Neural-network predictions for materials that may not exist:

ZnSnN2 (space group P3m1)
functional: ML-r2SCAN and HSE06
static dielectric constant ε0: 26.7

tetragonal VPd (space group P4/nmm)
functional: ML-r²SCAN
mean linear CTE at 300 K: 10.4 ppm/°C

In0.4375Ga0.5625As/In0.125Al0.875As0.625Sb0.375 on InP(001)
functional: ML-HSE06 + spin-orbit coupling
remark: this method failed a lab check
conduction band offset Ec(second layer) − Ec(first layer): 0.90 eV

amorphous Hf31Ta28B23Al18 oxide
functional: ML-r2SCAN+rVV10
remark: a learned potential made the glass
mass density ρm: 6.53 g cm⁻³

SrZn3S4 (space group Cmmm), (201) surface, from the bulk band edges
functional: ML-HSE
ionization potential: 5.55 eV

AgCrMo2O8 (space group P-3m1)
functional: ML-r2SCAN+U
average electron effective mass: 2.59 m_e

La2Mo3O12 (space group P21/c), Nb on Mo's site, in the growth that favours it most
functional: ML-r2SCAN with HSE06 band edges
remark: further charges may be stable
defect formation enthalpy with the Fermi energy at midgap: 1.90 eV

tetragonal Ru5GaP (space group P4/mmm)
functional: ML-r²SCAN
estimated E_gap: 0.00 eV

CaPd2 (space group P63/mmc)
functional: ML-r²SCAN
mean linear CTE at 300 K: 13.8 ppm/°C

Au alloyed with N (T = 700 K)
functional: ML-r²SCAN
grain boundary segregation free energy: -0.31 eV

monoclinic Mg2FeNb2O8 (space group C2/c)
functional: ML-r2SCAN+U
estimated E_gap: 2.17 eV

triclinic YHSe (space group P-1)
functional: ML-r²SCAN
average electron effective mass: 0.57 m_e

trigonal AlSiS3 (space group P-31m), S_Al
functional: ML-r2SCAN with HSE06 band edges
remark: further charges may be stable
acceptor level (0/-1) above Ev: 1.44 eV

Ge–As–S glass (27 at.% Ge, 12 at.% As and 61 at.% S)
functional: ML-r2SCAN+rVV10
remark: a learned potential made the glass
Young modulus: 17.8 GPa

rhombohedral Sr5In9 (01-15) (space group R-3m)
functional: ML-r²SCAN
E_surf: 0.62 J/m²

Si(001) with a TaSn2 overlayer
functional: ML-r2SCAN with HSE06 band edges
remark: this method failed a lab check
electron injection barrier: 0.53 eV

tetragonal Cs2Cu4NiIrS5 (space group I-4m2)
functional: ML-r²SCAN
heat of formation: -0.57 eV per atom

HfO2–crystalline Ti3ZrN4 interface, with 4.5 interfacial O atoms per nm²
functional: ML-r²SCAN
remark: a learned potential made the glass; this method failed a lab check
effective work function: 4.67 eV

tetragonal SrRh2P4 (211) (space group I4/mmm)
functional: ML-r²SCAN
work function: 4.05 eV

monoclinic Sr2La3Cu3Te4S4 (space group P21/c)
functional: ML-r2SCAN+rVV10
remark: without LO-TO splitting
highest phonon wavenumber at q = 0 (without LO–TO splitting): 288 cm-1

tetragonal Na6InH2 (space group I4/mmm)
functional: ML-r2SCAN+rVV10
estimated E_gap: 0.00 eV

orthorhombic SrMnS2 (space group Pnma)
functional: ML-r2SCAN+rVV10
hole effective mass: 2.58 m_e

Cu alloyed with Ge (T = 450 K)
functional: ML-r²SCAN
grain boundary segregation free energy: -0.40 eV

SrZn2Ga (space group Amm2)
functional: ML-r²SCAN
plasma frequency: 4.28 eV